rhombohedral Ga3Sn9SbAs14 (R-3m) | ML-r2SCAN+rVV10 | atomisation energy per atom: 3.26 eV atom⁻¹
cubic Mg2ZnCu6Pd3Pt12 (Fm-3m) | ML-r²SCAN | atomisation energy per atom: 4.87 eV atom⁻¹
C10H6F4Cl2AgN2 (C2/c) | ML-r2SCAN+rVV10 | atomisation energy per atom: 4.81 eV atom⁻¹
NaFe4N4 (I4/m) | ML-r²SCAN | atomisation energy per atom: 4.49 eV atom⁻¹
Be2Al6CdSiP4Se8 (P21/m) | ML-r²SCAN | atomisation energy per atom: 3.93 eV atom⁻¹
monoclinic C12H9BrN2O4S (Cc) | ML-r2SCAN+rVV10 | atomisation energy per atom: 4.95 eV atom⁻¹
orthorhombic La8CoNiIr2 (Cmmm) | ML-r²SCAN | atomisation energy per atom: 4.97 eV atom⁻¹
BaTiF6 (Fm-3m) | ML-r²SCAN | atomisation energy per atom: 5.40 eV atom⁻¹
orthorhombic AgBiPdSe3 (P212121) | ML-r2SCAN+rVV10 | atomisation energy per atom: 3.34 eV atom⁻¹
orthorhombic Mn3Zn5 (Cmmm) | ML-r²SCAN | atomisation energy per atom: 2.22 eV atom⁻¹
tetragonal LaMgZnB2 (I-4m2) | ML-r²SCAN | atomisation energy per atom: 4.06 eV atom⁻¹
hexagonal Sc2Mg6Si3 (P-62m) | ML-r²SCAN | atomisation energy per atom: 3.21 eV atom⁻¹